Machine-learning estimates, not calculations

Formula	Space group	System	Method	Result
β-Ga2O3	-	complex of one Mo atom in place of a host Ga atom and substitutional Al on the Ga site at nearest-neighbour separation	ML-HSE06	defect-pair binding energy for Al_Ga(0) + Mo_Ga(0) → Al_Ga–Mo_Ga(0) -0.01 eV
polar orthorhombic HfO2	Pca21	interstitial Na and a single C interstitial side by side	surrogate HSE06	defect-pair binding energy for C_i(+4) + Na_i(+1) → C_i–Na_i(+5) -0.43 eV
α-quartz SiO2	P3221	B on the Si sublattice next to Li substituting for Si	surrogate HSE06	Fermi-level-dependent binding energy at the valence band's top 1.66 eV
bixbyite Sc2O3	-	nearest-neighbour pair of Si substituting for O and an interstitial Na atom	surrogate HSE06	binding energy associated with Si_O(0) + Na_i(+1) → Si_O–Na_i(+1) 0.4 eV
rock-salt MgO	-	Ge on Mg's site next to Sr on Mg's site	ML-HSE06	binding energy (positive if they attract) (Fermi level at mid-gap) 0.2 eV
α-Al2O3	R-3c	Ge_Al substitution next to Sb on the Al site	ML-HSE06	energy released by the reaction Ge_Al(+1) + Sb_Al(+2) → Ge_Al–Sb_Al(+3) -0.89 eV
wurtzite AlN	-	germanium replacing an aluminum atom paired with a potassium atom at an interstitial site	estimated HSE06	pair binding energy at total charge -2 1.26 eV
4H-SiC	-	Ti on the Si sublattice as a nearest neighbour of the Ti-on-Si substitution	ML-HSE06	energy released by the reaction Ti_Si(0) + Ti_Si(0) → Ti_Si–Ti_Si(0) 0.11 eV
wurtzite GaN	-	first-neighbour pair formed by the O_i defect and In substituting for Ga	ML-estimated HSE06	complex binding energy with E_F at mid-gap -0.09 eV
α-Ge	-	1NN complex of the Ge_i defect with the Te_Ge substitutional defect	surrogate HSE06	charge-conserving binding energy for Te_Ge(+2) + Ge_i(0) → Te_Ge–Ge_i(+2) 0.19 eV
diamond cubic Si	-	nearest-neighbor pair of nitrogen in place of one silicon atom and silver on the silicon site	surrogate HSE06	pair binding energy at total charge +1 1.61 eV
zircon-type HfSiO4	-	1NN complex of interstitial Co with a vacancy left by a missing Hf atom	estimated HSE06	binding energy of the pair in charge state -3 3.35 eV